Surrogate-model predictions

surrogate r²SCAN+rVV10 gives Fe(111) on B6As(0001) (remark: this method failed a lab check: work of separation) a work of separation per unit area of 3.35 J m-2.
surrogate r²SCAN+rVV10 gives P6/mmm ZrB2(10-11) on Pm-3m PdCu3(110) a work of separation per unit area of 3.59 J m-2.
surrogate r²SCAN+rVV10 gives Pm-3m SrTl(110) on I-43d Y2C3(110) a work of separation per unit area of 1.59 J m-2.
surrogate r²SCAN+rVV10 gives Mg(0001) on NaI(100) (remark: this method failed a lab check: work of separation) a work of separation per unit area of 0.21 J m-2.
surrogate r²SCAN+rVV10 gives WSi2(001) on NaAlF4(010) (remark: this method failed a lab check: work of separation) a work of separation per unit area of 0.23 J m-2.
surrogate r²SCAN+rVV10 predicts that TiB(210) (FeB type) with a W(110) overlayer (remark: this method has passed no lab check, and failed one on pairs that react) has an interface separation energy of 5.01 J m-2.
surrogate r²SCAN+rVV10 predicts that MoB(001) on CdZnTe2(001) [zincblende (100)] (remark: this method failed a lab check: work of separation) has a work of separation per unit area of 1.17 J m-2.
surrogate r²SCAN+rVV10 gives ZrRh3(100) on K2Te(110) (remark: this method failed a lab check: work of separation) a work of separation per unit area of 1.29 J m-2.